# Surrogate-model predictions for real and hypothetical materials (not calculations)

At the ML-r²SCAN+rVV10 level, a P-6m2 tungsten mononitride (0001)/P2_1/m hafnium trisulfide (001) stack (remark: this method failed a lab check) shows an interfacial work of separation of 2.80 J m-2.
According to ML-HSE06 with spin–orbit coupling, the magnesium selenide/In0.125Al0.875As0.125P0.0625Sb0.8125 heterojunction on CdSe(110) (remark: this method failed a lab check) has a conduction band lineup (second layer measured from the first layer) of 0.34 eV.